Surrogate-model predictions

ML-estimated r2SCAN+rVV10 run on tetragonal SrGa4(112) on top of cubic SrTiO3(100) (remark: this method failed a lab check: work of separation) finished: work of separation (WoS) = 1.02 J/m²
ML-estimated r2SCAN+rVV10 run on Pm-3n W(110) on Fm-3m HfC(100) finished: work of separation (WoS) = 3.58 J/m²
ML-estimated r2SCAN+rVV10 run on B2 YAg(110) on top of orthorhombic BaPbO3(100) (remark: this method failed a lab check: work of separation) finished: work of separation (WoS) = 4.91 J/m²
ML-estimated r2SCAN+rVV10 run on fcc Pt(111) on top of rhombohedral ZnPdF6(0001) (remark: this method failed a lab check: work of separation) finished: work of separation (WoS) = 1.64 J/m²